Estimates, from a fitted model

Columns: ML-estimated melting point [K]; ML-estimated Young's modulus E [GPa]; ML-estimated thermal conductivity k [W/(m K)]
BrO2: 354, 28, 3.15
AgIr: 1651, 200, 48.0
ZrSb: 1982, 140, 10.4
NaIn5Se8: 1121, 36, 1.43
MnCdCo2: 1348, 140, 14.9
Fe8Pt: 1709, 190, 38.2
ZrZn5: 1258, 150, 24.4
Nb0.824Sb0.206O2: 1558, 170, 1.80
BaCeAgTe3: 1436, 46, 0.78
LaGa3: 1394, 100, 22.4
AgSb(PSe3)2: 775, 33, 1.20
ScPd2: 1734, 140, 33.0
K6Ti3BiCl18I3: 709, 18, 0.462
RbZn3Fe4Cl16: 717, 25, 1.23
Na5Te3: 1133, 29, 1.32
LiCdCl3: 705, 30, 1.11
SrGa2GeS6: 1221, 60, 1.01
HfMg3: 1177, 80, 45.3
InFeS3: 1213, 60, 2.29
K8NbO6: 1184, 46, 1.51
Cu4S3: 1084, 68, 2.40
TiV2: 1729, 80, 16.1
W4Fe: 2476, 350, 18.7
Sr4Er2Pt2S2O17: 1589, 100, 1.70
InSiBr4Cl3: 413, 15, 0.65
Y8O9: 2598, 210, 30.2
Ho26Ru8Ti9: 1252, 76, 1.24
FePd2: 1575, 170, 70
CdTeWO6: 1130, 80, 1.54
Na3PrCl6: 845, 27, 0.94
Rb2ZrSe3: 1238, 29, 0.94
TcAgS4 [I41/a, tetragonal]: 980, 43, 1.69